Surrogate-model predictions

Task: estimate the ML-r2SCAN+rVV10 result for ScAl3 (100)/Cu3Al (001).
Answer: ideal work of separation (W_sep) 2.78 J m-2

Q: What does ML-r2SCAN+rVV10 give for LaP (100)/SnF3 (110)?
A: The ideal work of separation (W_sep) is 0.76 J m-2.

Task: estimate the ML-r2SCAN+rVV10 result for BaO2 (001)/BaMg2As2 (0001).
Answer: ideal work of separation (W_sep) 0.83 J m-2

Task: estimate the ML-r2SCAN+rVV10 result for Ag(111) on RuB2(210) (ruthenium diboride structure) (remark: this method has passed no lab check, and failed one on pairs that react).
Answer: separation work 2.45 J m-2

Q: What does ML-r2SCAN+rVV10 give for Ti3AlC (100)/TiAl (101)?
A: The ideal work of separation (W_sep) is 3.49 J m-2.

Task: estimate the ML-r2SCAN+rVV10 result for Y3Ge5 (001)/Ir3Ge7 (100).
Answer: ideal work of separation (W_sep) 1.95 J m-2

Task: estimate the ML-r2SCAN+rVV10 result for Pd (111)/YSi (111) (remark: this method has passed no lab check, and failed one on pairs that react).
Answer: separation work 3.7 J m-2

Q: What does ML-r2SCAN+rVV10 give for I4/mcm Nb5Si3(101) on P21/c MoO2(010)?
A: The ideal work of separation (W_sep) is 2.78 J m-2.